Estimated by a model fitted to DFT

According to estimated HSE06, a defect pair of an interstitial vanadium atom and hydrogen substituting for silicon in 4H-silicon carbide (P6_3mc, hexagonal) (remark: shallow levels aren't counted) has an acceptor ionization energy (0/−1) of 2.2 eV.
According to estimated r2SCAN, Ru migration by the interstitial mechanism in Al2O3 (C2/m) (θ-phase, charge 0) has a migration barrier of 0.59 eV.
According to surrogate HSE06, the Co_i-Co_i pair in polar orthorhombic HfO2 has a neutral-state association energy of 0.37 eV.
According to ML-r2SCAN, Ge on B moving with a neighbouring V_B in the +2 charge state in zinc-blende BAs has a migration enthalpy of 4.14 eV.
According to estimated HSE06, the nearest-neighbour pair of one Mg atom in place of a host Ga atom and one N atom in an interstitial position in zinc-blende GaAs (F-43m) has a binding energy with pair and constituents neutral of 1.08 eV.
At the ML-estimated HSE06 level, the first-neighbour pair formed by a single Si atom replacing B and one K atom in place of a host B atom in bulk hexagonal BN shows a pair binding energy (K_B(0) + Si_B(+1) → K_B–Si_B(+1)) of 1.25 eV.
According to ML-HSE06, Se on the N sublattice and Fe at an interstitial site side by side in wurtzite AlN has an energy released by the reaction Se_N(+1) + Fe_i(+2) → Se_N–Fe_i(+3) of -1.03 eV.
According to surrogate HSE06, the first-neighbour pair formed by substitutional Al on the Si site and the Li interstitial in α-quartz SiO2 (P3221) has a binding energy with pair and constituents neutral of 7.39 eV.
At the ML-predicted HSE06 level, the Be_Hf-Re_Hf complex in zircon-type HfSiO4 shows a binding energy when E_F lies at mid-gap of 0.82 eV.
At the ML-predicted HSE06 level, a nearest-neighbor pair of interstitial Be and As at a Ga site in wurtzite GaN shows a binding energy (positive if they attract) (As_Ga(+2) + Be_i(+2) → As_Ga–Be_i(+4)) of -1.85 eV.
According to ML-HSE06, Cr atom at an interstitial site [+1] in ZrO2 (P42/nmc) (tetragonal) has a migration barrier of 2.13 eV.
According to ML-estimated HSE06, a Fe interstitial beside a vacant Si site in Si-I has a binding energy for v_Si(-1) + Fe_i(0) → v_Si–Fe_i(-1) of 2.02 eV.